Cs<sub>2</sub>S<sub>3</sub> (110)/rhombohedral Al<sub>2</sub>O<sub>3</sub> (01-12) heterostructure, coincidence cell 2 | ML-r2SCAN+rVV10 with HSE06 band edges | CBO (Cs<sub>2</sub>S<sub>3</sub> relative to Al<sub>2</sub>O<sub>3</sub>): -2.70 eV
F-43m ZnS(111)B on P21/m Zn3Mo2O9(001) | ML-r2SCAN+rVV10 with HSE06 band edges | CBO (ZnS relative to Zn<sub>3</sub>Mo<sub>2</sub>O<sub>9</sub>): 0.33 eV
I4mm Pb2ZrTiO6(110) [perovskite (100)] on R-3 ZnPtF6(01-12) | ML-r2SCAN+rVV10 with HSE06 band edges | CBO (Pb<sub>2</sub>ZrTiO<sub>6</sub> relative to ZnPtF<sub>6</sub>): 1.88 eV
LiBr (110)/Sb<sub>2</sub>Te<sub>3</sub> (0001) heterostructure | ML-r2SCAN+rVV10 with HSE06 band edges | CBO (LiBr relative to Sb<sub>2</sub>Te<sub>3</sub>): 3.59 eV
PbS (100)/SnTe (100) heterostructure, coincidence cell 2 | ML-r2SCAN+rVV10 with HSE06 band edges | CBO (PbS relative to SnTe): -0.46 eV
Ca<sub>2</sub>AsI (0001)/rhombohedral LaAlO<sub>3</sub> (01-12) heterostructure | ML-r2SCAN+rVV10 with HSE06 band edges | CBO (Ca<sub>2</sub>AsI relative to LaAlO<sub>3</sub>): -2.40 eV
SiS<sub>2</sub> (010)/HfS<sub>2</sub> (0001) heterostructure | ML-r2SCAN+rVV10 with HSE06 band edges | CBO (SiS<sub>2</sub> relative to HfS<sub>2</sub>): 1.99 eV
Ge (111)/SiC (100) [F-43m] heterostructure | ML-r2SCAN+rVV10 with HSE06 band edges | CBO (Ge relative to SiC): 0.28 eV
CdF<sub>2</sub> (110)/B (11-20) heterostructure, coincidence cell 2 | ML-r2SCAN+rVV10 with HSE06 band edges | CBO (CdF<sub>2</sub> relative to B): -2.04 eV
Immm LiC(112) on I41/a BaWO4(101), fit 2 | ML-r2SCAN+rVV10 with HSE06 band edges | CBO (LiC relative to BaWO<sub>4</sub>): -0.45 eV
AlInN<sub>2</sub> (010) [wurtzite (10-10)]/Sb<sub>2</sub>S<sub>3</sub> (100) heterostructure | ML-r2SCAN+rVV10 with HSE06 band edges | CBO (AlInN<sub>2</sub> relative to Sb<sub>2</sub>S<sub>3</sub>): -0.14 eV
Na<sub>3</sub>OCl (100)/NaMgF<sub>3</sub> (010) heterostructure | ML-r2SCAN+rVV10 with HSE06 band edges | CBO (Na<sub>3</sub>OCl relative to NaMgF<sub>3</sub>): -2.10 eV
SrY<sub>2</sub>O<sub>4</sub> (001)/SrO (100) heterostructure, coincidence cell 2 | ML-r2SCAN+rVV10 with HSE06 band edges | CBO (SrY<sub>2</sub>O<sub>4</sub> relative to SrO): 0.00 eV
VFeSb (110)/TiS<sub>3</sub> (001) heterostructure | ML-r2SCAN+rVV10 with HSE06 band edges | CBO (VFeSb relative to TiS<sub>3</sub>): 0.45 eV
YInO<sub>3</sub> (10-10)/SrTiO<sub>3</sub> (100) heterostructure | ML-r2SCAN+rVV10 with HSE06 band edges | CBO (YInO<sub>3</sub> relative to SrTiO<sub>3</sub>): 0.06 eV
Cu<sub>3</sub>VS<sub>4</sub> (110)/CdP<sub>2</sub> (010) heterostructure | ML-r2SCAN+rVV10 with HSE06 band edges | CBO (Cu<sub>3</sub>VS<sub>4</sub> relative to CdP<sub>2</sub>): -0.40 eV
Nd<sub>2</sub>O<sub>2</sub>Se (0001)/ε-GaSe (0001) heterostructure, coincidence cell 2 | ML-r2SCAN+rVV10 with HSE06 band edges (remark: 4f levels left out) | CBO (Nd<sub>2</sub>O<sub>2</sub>Se relative to GaSe): 1.97 eV
Fm-3m NaCl(100) on Cmc21 BaZnF4(010) | ML-r2SCAN+rVV10 with HSE06 band edges | CBO (NaCl relative to BaZnF<sub>4</sub>): 1.22 eV
I4/mmm KrF2(112) on P42/mnm SnO2(100), fit 2 | ML-r2SCAN+rVV10 with HSE06 band edges | CBO (KrF<sub>2</sub> relative to SnO<sub>2</sub>): 1.18 eV
Zn<sub>2</sub>SnO<sub>4</sub> (100) [spinel (110)]/orthorhombic CdCl<sub>2</sub> (001) heterostructure | ML-r2SCAN+rVV10 with HSE06 band edges | CBO (Zn<sub>2</sub>SnO<sub>4</sub> relative to CdCl<sub>2</sub>): -1.03 eV
InSb (111)A/ZrSiO<sub>4</sub> (110) heterostructure | ML-r2SCAN+rVV10 with HSE06 band edges | CBO (InSb relative to ZrSiO<sub>4</sub>): -1.35 eV
Fm-3m Rb2Te(111) on Cmcm Ta3N5(110) | ML-r2SCAN+rVV10 with HSE06 band edges | CBO (Rb<sub>2</sub>Te relative to Ta<sub>3</sub>N<sub>5</sub>): 0.82 eV
BAs (110)/InGaAs<sub>2</sub> (100) [zincblende (110)] heterostructure, coincidence cell 2 | ML-r2SCAN+rVV10 with HSE06 band edges | CBO (BAs relative to InGaAs<sub>2</sub>): 1.38 eV
Pnma Li3PO4(100) on R-3m NaTmS2(10-14) | ML-r2SCAN+rVV10 with HSE06 band edges (remark: 4f levels left out) | CBO (Li<sub>3</sub>PO<sub>4</sub> relative to NaTmS<sub>2</sub>): 2.06 eV
Na<sub>2</sub>PtO<sub>2</sub> (011)/Ba<sub>4</sub>Sb<sub>2</sub>O (001) heterostructure | ML-r2SCAN+rVV10 with HSE06 band edges | CBO (Na<sub>2</sub>PtO<sub>2</sub> relative to Ba<sub>4</sub>Sb<sub>2</sub>O): 0.76 eV
P4/nmm NdOCl(001) on Pmc21 ScAlN2(010) [wurtzite (10-10)], fit 2 | ML-r2SCAN+rVV10 with HSE06 band edges (remark: 4f levels left out) | CBO (NdOCl relative to ScAlN<sub>2</sub>): -1.41 eV
SrSnO<sub>3</sub> (001)/Ca<sub>3</sub>V<sub>2</sub>O<sub>8</sub> (11-2) heterostructure | ML-r2SCAN+rVV10 with HSE06 band edges | CBO (SrSnO<sub>3</sub> relative to Ca<sub>3</sub>V<sub>2</sub>O<sub>8</sub>): -1.28 eV
RbI (100)/LaVO<sub>4</sub> (010) heterostructure | ML-r2SCAN+rVV10 with HSE06 band edges | CBO (RbI relative to LaVO<sub>4</sub>): 1.23 eV
Mg<sub>2</sub>NF (101)/Bi<sub>2</sub>Se<sub>3</sub> (0001) heterostructure | ML-r2SCAN+rVV10 with HSE06 band edges | CBO (Mg<sub>2</sub>NF relative to Bi<sub>2</sub>Se<sub>3</sub>): 3.78 eV
SeO<sub>2</sub> (100)/Cu<sub>2</sub>ZnSnS<sub>4</sub> (001) heterostructure, coincidence cell 3 | ML-r2SCAN+rVV10 with HSE06 band edges | CBO (SeO<sub>2</sub> relative to Cu<sub>2</sub>ZnSnS<sub>4</sub>): 0.39 eV
SiC<sub>2</sub>N<sub>4</sub> (110)/LaSb<sub>5</sub>O<sub>12</sub> (10-14) heterostructure | ML-r2SCAN+rVV10 with HSE06 band edges | CBO (SiC<sub>2</sub>N<sub>4</sub> relative to LaSb<sub>5</sub>O<sub>12</sub>): 1.25 eV
TiCoSb (100)/Al<sub>3</sub>C (112) [P-4m2] [diamond structure (110)] heterostructure | ML-r2SCAN+rVV10 with HSE06 band edges | CBO (TiCoSb relative to Al<sub>3</sub>C): 0.02 eV